Approximate values from a learned model (not calculations):

According to ML-r2SCANh, Ra2ZrS4 (I4/mmm) has a static k value of 32.5.

According to ML-DFT-r2SCAN, DyLa3S6 (#18) has a static k value of 18.5.

According to ML-DFT-r2SCAN, Ac2O2Te (#139) has a static k value of 20.3.

According to ML-r2SCAN and r2SCAN+rVV10, copper barium tin selenide (#23) has a static k value of 11.9.

At the ML-DFT-r2SCAN level, RhAg8Y7Sr8F48 (#102) shows a static k value of 8.0.

At the ML-r2SCAN and r2SCAN+rVV10 level, PaPb2Li3Se6 (#12) shows a static k value of 34.2.

At the ML-DFT-r2SCAN level, Al14EuN15 (#36) shows a static k value of 10.4.

At the ML-r2SCAN and r2SCAN+rVV10 level, Fe2In4Se3S6 (#14) shows a static k value of 12.1.

At the ML-r2SCAN+rVV10 level, Sn3Cu3Tl6P4S18 (#99) shows a static k value of 16.0.

According to ML-DFT-r2SCAN, Ba2HOAt (#12) has a static k value of 10.2.

At the ML-DFT-r2SCAN level, InTe2CuS4 (#36) shows a static k value of 32.1.

At the ML-r2SCAN and r2SCAN+rVV10 level, silver tricyanomethanide (#46) shows a static k value of 4.95.

According to ML-r2SCAN and r2SCAN+rVV10, GaZr7Li12Rb7S25 (#14) has a static k value of 14.9.

According to ML-r2SCAN and r2SCAN+rVV10, ordered Mg0.25Cd0.75S (#215) has a static k value of 8.1.

According to ML-r2SCAN+U and HSE06, MnGeO5B (#14) has a static k value of 8.4.

At the ML-r2SCAN+U and HSE06 level, BaNb3V3Cr2O18 (P-4m2) shows a static k value of 34.3.

At the ML-DFT-r2SCAN level, lithium orthoniobate (#13) shows a static k value of 20.5.

At the ML-DFT-r2SCAN level, Mn3PO4F3 (#1) shows a static k value of 8.7.

At the ML-DFT-r2SCAN level, Pr5Sb2O10At (C2/m) shows a static k value of 21.2.

At the ML-r2SCAN and r2SCAN+rVV10 level, MoO2N2·H2O (#31) shows a static k value of 8.8.

At the ML-r2SCAN+U and HSE06 level, K2MnF6 (Fm-3m) shows a static k value of 4.99.

According to ML-HSEsol, caesium arsenide (#185) has a static k value of 13.8.

According to ML-r2SCAN+rVV10, Zn7BiO3F13 (#4) has a static k value of 10.2.

According to ML-DFT-r2SCAN, Al4AsN3 (#215) has a static k value of 9.3.

According to ML-r2SCAN and HSE06, KNa7Ca7P3I25 (P1) has a static k value of 8.3.

At the ML-r2SCAN and r2SCAN+rVV10 level, Cu2K4Te2S (#2) shows a static k value of 7.1.

At the ML-r2SCAN and r2SCAN+rVV10 level, Bi3Ca3Sb9Se2S19 (#5) shows a static k value of 65.3.

At the ML-r2SCAN and r2SCAN+rVV10 level, sodium ditelluride (#194) shows a static k value of 10.4.

According to ML-r2SCAN and HSE06, RuZn2F8 (#12) has a static k value of 7.1.

According to ML-DFT-r2SCAN, Mg3Al2Cd2Bi2O11 (P-1) has a static k value of 13.0.

At the ML-DFT-r2SCAN level, Bi2In4S9 (P-3c1) shows a static k value of 26.6.

At the ML-r2SCAN+U and HSE06 level, ScSi2O5 (#55) shows a static k value of 10.4.